Within ML-DFT (r2SCAN), CeY3Mg3GaAu2 in P3m1 is found to have a universal anisotropy index of 0.40. La2CaSnN in P4/mmm was studied in ML-DFT (r2SCAN), where its universal anisotropy index equals 0.137. Ti2RuPtCu2Al2 in P-4m2 was studied in ML-DFT (r2SCAN), where its universal anisotropy index equals 2.22. Ag6UTe6 in R-3m was studied in ML-DFT (r2SCAN), where its universal anisotropy index equals 1.31. Sr4Zn12Ga6Cu9 in P2/m was studied in ML-DFT (r2SCAN), where its universal anisotropy index equals 0.228. Ca2CeRuO6 in C2/m was studied in ML-r2SCAN+U, where its universal anisotropy index equals 1.43. Within ML-DFT (r2SCAN), GaCrO3 in Pnma is found to have a universal anisotropy index of 0.232. ScMn4Ga in F-43m was studied in ML-DFT (r2SCAN), where its universal anisotropy index equals 0.191. Within ML-DFT (r2SCAN), Sb2LiZn2 in C2/c is found to have a universal anisotropy index of 1.04. LaY2Sn in C2/m was studied in ML-DFT (r2SCAN), where its universal anisotropy index equals 0.66. Within ML-DFT (r2SCAN), Zn3MoN4 in Pc is found to have a universal anisotropy index of 0.119. HfAgSn2 in I4/mmm was studied in ML-DFT (r2SCAN), where its universal anisotropy index equals 0.58. Within ML-DFT (r2SCAN), Sc3PdCu2In3 in P-62m is found to have a universal anisotropy index of 1.07. Within ML-DFT (r2SCAN), Pd9CaAu2 in P4/mmm is found to have a universal anisotropy index of 1.32. Within ML-DFT (r2SCAN), Rh5Zn3 in P-1 is found to have a universal anisotropy index of 0.63. Within ML-r2SCAN+rVV10, ordered Hg0.5Cd0.5Se0.5Te0.5 in R3m is found to have a universal anisotropy index of 1.37. Within ML-DFT (r2SCAN), silver phosphide in Pmmn is found to have a universal anisotropy index of 0.96. Within ML-DFT (r2SCAN), K3MnH5 in I4/mcm is found to have a universal anisotropy index of 0.179. AgMo(SF4)2 in Cm was studied in ML-r2SCAN+U, where its universal anisotropy index equals 4.1. Within ML-r2SCAN+rVV10, SbS3Cl6F6 in I4_1/a is found to have a universal anisotropy index of 1.39. Nb5B2Se in I4/mcm was studied in ML-DFT (r2SCAN), where its universal anisotropy index equals 0.046. Within ML-r2SCAN+U, Ca3Ni2O5 in Immm is found to have a universal anisotropy index of 0.31. Within ML-DFT (r2SCAN), HfCrC in P-62m is found to have a universal anisotropy index of 0.064. (Ru2)LaF6 in R-3 was studied in ML-r2SCAN+rVV10, where its universal anisotropy index equals 4.7.